Surrogate-model predictions

Crystal & Theory & Remark & Work of separation [J/m²] \\
\hline
Al3Sc(111) on ZrO2(001) (tetragonal zirconia structure) & estimated r2SCAN+rVV10 & this method failed a lab check: a work of adhesion's change between two substrates & 1.31 \\